# A fitted model's guesses for known or invented materials (not first-principles results)

[ML-DFT (r2SCAN)] Ti4RuGe [P-3m1]: plasma frequency = 2.74 eV
[ML-r2SCAN+rVV10 with HSE06 band edges] I4/mmm In(101) on Cc Cu2GeSe3(010) (remark: this method failed a lab check): electron barrier = 0.04 eV
[ML-r2SCAN+rVV10] triclinic SnIn₅As₃O [P1, no. 1]: bulk modulus = 54 GPa
[ML-hybrid DFT (HSE06)] hexagonal ZrSrSi₃O₉ [P6̄c2, no. 188]: estimated band gap = 6.51 eV
[ML-DD-RSH-CAM] SiRhS [P21], Br on S's site (remark: further charges may be stable): transition level above valence band (+1/0) = 0.87 eV
[an ML model of the study of adsorption in HSE06+D4 (starting from r2SCAN's structures)] tetragonal pentatungsten trisilicide(101) surface [I4/mcm, no. 140]: adsorption energy of S by HSE06+D4 = -2.79 eV
[ML-DFT (r2SCAN)] monoclinic VO₅Nb [C2, no. 5]: formation energy = -2.66 eV/atom
[ML-DFT (r2SCAN)] orthorhombic NbZr₂YGe₃ [C222, no. 21]: plasma frequency = 2.91 eV
[ML-r2SCAN+U] orthorhombic WRu₂O₆ [Pbcn, no. 60], V(O)×, O-rich: formation energy = 4.12 eV
[ML-r2SCAN+rVV10] monoclinic InTaO₄(010) with an orthorhombic LaRh(010) overlayer (remark: this method failed a lab check): work of separation = 1.95 J/m²
[ML-r2SCAN+rVV10] Al₀.₅₅Si₀.₄₅O₁.₁₅N₀.₃₈ glass (remark: a learned potential made the glass): formation energy = -2.56 eV/atom
[ML-HSEsol] MgAl2C2 [P-3m1]: formation energy = -0.18 eV/atom
[ML-DFT (r2SCAN)] CaCdZnF6 [P-31c], Cd and Zn on each other's sites, charge: 0: energy to exchange two nearby atoms = 0.15 eV
[ML-r2SCAN+rVV10] 2L-CuSe₂Cl (remark: this method failed a lab check): work of separation = 0.284 J/m²
[ML-DFT (r2SCAN)] amorphous Mg52Ge48 oxide (remark: a learned potential made the glass): formation energy = -2.48 eV/atom
[ML-DFT (r2SCAN)] monoclinic Sr₂(Ba₂O₄)Cl₂·2H₂O [C2/m, no. 12]: hole mass = 5.8 m_e